{"compound": "tetragonal Be1 Ge1 Ir1 Ti1", "space_group": "I-4m2", "method": "ML-DFT (r2SCAN)", "interband ε2 (0.75 eV)": 22.2}
{"compound": "SrAu3Zn2", "space_group": "R-3m", "method": "ML-DFT (r2SCAN)", "interband ε2 (0.75 eV)": 47.7}
{"compound": "orthorhombic Ga1 Zn6 Zr5", "space_group": "Cmmm", "method": "ML-DFT (r2SCAN)", "interband ε2 (0.75 eV)": 33.6}
{"compound": "AuSr4O3", "space_group": "P63/mmc", "method": "ML-DFT (r2SCAN)", "interband ε2 (0.75 eV)": 8.5}